Estimated by a model fitted to DFT

We ran surrogate HSE06 on Li at the Al position next to an Al monovacancy (Li_Al–V_Al) in alpha-Al₂O₃ and found that its pairing energy (Li_Al[1+] + V_Al[2+] ⇌ (Li_Al-V_Al)[3+], isolated defects minus complex) is 0.45 eV.

When F on O's site next to La on Ga's site in beta-Ga2O3 [C2/m] is calculated with ML-predicted HSE06, the pairing energy (E_F at midgap, isolated defects minus complex) is 0.25 eV.

When Fᵢ migration in wurtzite ZnO (q = +1) is calculated with ML-predicted r²SCAN, the migration barrier is 1.36 eV.

When I migration by the interstitial mechanism in HfO2 [P21/c] (monoclinic, charge +1) is calculated with estimated HSE06, the migration barrier is 1.91 eV.

We ran ML-predicted HSE06 on Cu at the La position next to a Fe interstitial (Cu_La–Feᵢ) in A-La₂O₃ and found that its pairing energy (neutral pair from neutral constituents, isolated defects minus complex) is 4.4 eV.

When Al on Mo's site next to Re on Mo's site in 2H-MoS2 [P63/mmc] is calculated with surrogate HSE06, the pairing energy (Al_Mo[1-] + Re_Mo[1+] ⇌ (Al_Mo-Re_Mo)[0], isolated defects minus complex) is 0.37 eV.

We ran ML-r²SCAN on Kᵢ migration in zinc-blende BN (q = +1) and found that its migration barrier is 1.76 eV.

We ran surrogate HSE06 on substitutional C next to a Co interstitial (C_Si–Coᵢ) in diamond cubic Si [Fd3̄m, cubic] (remark: shallow levels aren't counted) and found that its trap depth E_c − E_t (1+/0) is 0.24 eV.

When As on Ga's site next to a vacancy of Ga in zinc-blende GaAs [F-43m] is calculated with ML-estimated HSE06, the pairing energy (E_F at midgap, isolated defects minus complex) is 1.47 eV.

When As on Si's site next to Be on Si's site in α-quartz SiO2 [P3221] is calculated with estimated HSE06, the pairing energy (neutral pair from neutral constituents, isolated defects minus complex) is 3.96 eV.

We ran estimated HSE06 on Mg on Ge's site next to N on O's site in alpha-quartz GeO2 [P3121] and found that its pairing energy (E_F at midgap, isolated defects minus complex) is 1.72 eV.

When O at the C position next to Sn at the Si position (O_C–Sn_Si) in 3C-SiC [F4̄3m, cubic] is calculated with surrogate HSE06, the pairing energy (neutral pair from neutral constituents, isolated defects minus complex) is 0.98 eV.

We ran ML-HSE06 on Be on Mg's site next to Te on O's site in MgO [Fm-3m] (remark: shallow levels aren't counted) and found that its trap level E_t − E_v (0/1-) is 6.43 eV.

We ran ML-HSE06 on Sc at the Zr position next to an O self-interstitial (Sc_Zr–Oᵢ) in monoclinic ZrO₂ (remark: shallow levels aren't counted) and found that its trap depth E_c − E_t (0/1-) is 3.91 eV.

When Na at the In position next to Te at the O position (Na_In–Te_O) in cubic In₂O₃ is calculated with ML-predicted HSE06, the pairing energy (neutral pair from neutral constituents, isolated defects minus complex) is 3.52 eV.

We ran estimated HSE06 on interstitial vanadium diffusion in zinc-blende GaSb (q = +2) and found that its migration barrier is 1.23 eV.

When P at the N position next to a C interstitial (P_N–Cᵢ) in hexagonal GaN is calculated with ML-estimated HSE06, the pairing energy (neutral pair from neutral constituents, isolated defects minus complex) is 0.42 eV.

We ran ML-HSE06 on La at the Si position next to Ta at the Si position (La_Si–Ta_Si) in β-Si₃N₄ and found that its pairing energy (La_Si[1-] + Ta_Si[0] ⇌ (La_Si-Ta_Si)[1-], isolated defects minus complex) is 0.41 eV.

We ran ML-estimated HSE06 on Ga on Zn's site next to Sc on Zn's site in InGaZnO4 [P2/m] (an ordered alloy) and found that its pairing energy (neutral pair from neutral constituents, isolated defects minus complex) is -0.31 eV.

When B at the In position next to Li at the In position (B_In–Li_In) in zinc-blende InP is calculated with estimated HSE06 (remark: shallow levels aren't counted), the trap depth E_c − E_t (1-/2-) is 0.86 eV.

We ran ML-predicted HSE06 on a defect pair of interstitial Ni and substitutional B on the Zn site in sphalerite (zinc sulfide) and found that its pairing energy (neutral pair from neutral constituents, isolated defects minus complex) is 0.63 eV.

When In on Sn's site next to Na on Sn's site in alpha-SnO [P4/nmm] is calculated with ML-estimated HSE06 (remark: shallow levels aren't counted), the trap level E_t − E_v (1-/2-) is 0.27 eV.

When In at the Al position next to Na at the Al position (In_Al–Na_Al) in wurtzite AlN is calculated with ML-estimated HSE06, the pairing energy (In_Al[0] + Na_Al[1-] ⇌ (In_Al-Na_Al)[1-], isolated defects minus complex) is 0 eV.

We ran surrogate HSE06 on Ni at the Si position next to a Ge monovacancy (Ni_Si–V_Ge) in zinc-blende Si₀.₅Ge₀.₅ [F4̄3m, cubic] (ordered alloy) (remark: shallow levels aren't counted) and found that its trap level E_t − E_v (1-/2-) is 0.75 eV.